Machine-learning estimates, not calculations

Crystal & Symmetry & Case & Method & Charge-conserving binding energy for Ge_Al(-1) + Cr_i(0) → Ge_Al–Cr_i(-1) [eV] \\
\hline
wurtzite AlN & P63mc & Ge substituting for Al paired with one Cr atom in an interstitial position at nearest-neighbour distance & estimated HSE06 & 1.18 \\